Properties predicted by machine learning for real and hypothetical materials

Formula  Theory  Remark  Electron barrier [eV]
AuGa2 on Ge(110)  ML-r²SCAN with HSE06 band edges  this method failed a lab check  0.69
Y5Si3/SiGe(110) contact  ML-r²SCAN with HSE06 band edges  this method failed a lab check  0.54